Learned estimates of DFT results for possibly hypothetical materials

Within ML-r2SCAN+rVV10, non-crystalline In7Ge53Te40 (remark: a learned potential made the glass) is found to have a ρ of 5.6 g/cm3.

non-crystalline 75.4HfO2·13.1Nb2O5·10.3SiO2·1.1Al2O3 was studied in ML-r2SCAN+rVV10 (remark: a learned potential made the glass), where its ρ equals 7.4 g/cm3.